{"compound": "Hg2Ge2AsP3", "space_group": "C2", "system": "interstitial H", "method": "an ML model of the study of a defect (r²SCAN, against HSE06's band edges)", "remark": "further charges may be stable", "defect formation energy E_f (EF at midgap, most favorable chemical potentials) [eV]": 1.01}
{"compound": "CdK2Br4", "space_group": "No. 4", "method": "ML-r²SCAN+rVV10", "formation enthalpy [eV per atom]": -1.57}
{"compound": "amorphous lanthanum zirconium hafnium aluminum oxynitride (Zr/(La+Zr+Hf+Al) = 0.28, Hf/(La+Zr+Hf+Al) = 0.22, Al/(La+Zr+Hf+Al) = 0.19, N/(N+O) = 0.06)", "method": "ML-r2SCAN", "remark": "a learned potential made the glass", "DC dielectric constant": 20.9}
{"compound": "a-Zn0.05Te0.44Se0.51", "method": "ML-r²SCAN with HSE06's shift", "remark": "a learned potential made the glass; this method failed a lab check", "predicted Tauc optical gap [eV]": 0.78}
{"compound": "Sb (0001)/Y2SiO5 (−111) interface", "method": "ML-r²SCAN+rVV10", "remark": "this method failed a lab check", "work of separation W_sep [J m-2]": 0.42}
{"compound": "Sc3InN (100)/TiC (100) junction", "method": "ML-r²SCAN+rVV10", "remark": "this method failed a lab check", "work of separation W_sep [J m-2]": 2.71}
{"compound": "Na2LuZrF8", "space_group": "P-1", "method": "ML-HSE06", "predicted bandgap [eV]": 2.24}
{"compound": "Ag (001)/Li2O (111) interface", "method": "ML-r²SCAN+rVV10 with HSE06 band edges", "n-SBH [eV]": 4.77}
{"compound": "Mn2C", "space_group": "No. 60", "method": "ML-r2SCAN", "predicted bandgap [eV]": 0.00}
{"compound": "SrMg5Sn2", "space_group": "Immm", "system": "(121) surface", "method": "ML-r2SCAN", "WF [eV]": 3.76}
{"compound": "Rh2AuAl", "space_group": "Cm", "method": "ML-r2SCAN", "predicted bandgap [eV]": 0.00}
{"compound": "Sn2AuAgTe4", "space_group": "No. 10", "method": "ML-r2SCAN", "intraband plasma frequency [eV]": 4.43}
{"compound": "Y2Zr5Ir3", "space_group": "Cmc21", "method": "ML-r2SCAN", "intraband plasma frequency [eV]": 2.17}
{"compound": "bilayer BiPS3", "method": "ML-r²SCAN+rVV10", "remark": "this method failed a lab check", "ideal work of separation [J m-2]": 0.249}
{"compound": "amorphous zirconium aluminum oxynitride (Al/(Zr+Al) = 0.2, N/(N+O) = 0.22)", "method": "ML-r²SCAN+rVV10", "remark": "a learned potential made the glass", "Young's modulus (Y) [GPa]": 148}
{"compound": "Ta2PdTe6 bilayer", "method": "ML-r²SCAN+rVV10", "remark": "this method failed a lab check", "ideal work of separation [J m-2]": 0.352}
{"compound": "amorphous silicon lanthanum aluminum oxynitride (La/(Si+La+Al) = 0.15, Al/(Si+La+Al) = 0.04, N/(N+O) = 0.09)", "method": "ML-r2SCAN", "remark": "a learned potential made the glass", "formation energy [eV per atom]": -2.84}
{"compound": "amorphous SiO2/HfO2 stack with an oxide layer whose cations are 75% tin and 25% thallium", "method": "ML-r2SCAN", "remark": "a learned potential made the glass; this method failed a lab check; the HfO2 is largely crystalline", "ΔVT [V]": -0.335}
{"compound": "Br in Al at 850 K", "method": "ML-r2SCAN", "Gibbs free energy of grain boundary segregation [eV]": -1.60}
{"compound": "Pt12Sn2Tl21Na16", "space_group": "No. 174", "method": "ML-PBEsol", "formation enthalpy [eV per atom]": -0.22}
{"compound": "Si9H40C9N4O8", "space_group": "No. 36", "method": "ML-r²SCAN, quasi-harmonic to first order", "mean linear thermal expansion coefficient at 300 K from r2SCAN [×10⁻⁶ K⁻¹]": 21.0}
{"compound": "Ti2AlN (0001)/Pd13Te3 (100) junction", "method": "ML-r²SCAN+rVV10", "remark": "this method failed a lab check", "work of separation W_sep [J m-2]": 4.83}
{"compound": "Be(0001) on ZnO(10−10) (wurtzite structure)", "method": "ML-r²SCAN+rVV10 with HSE06 band edges", "n-SBH [eV]": -0.11}
{"compound": "NbZrN2(012) surface", "space_group": "No. 57", "method": "ML-r2SCAN", "WF [eV]": 3.32}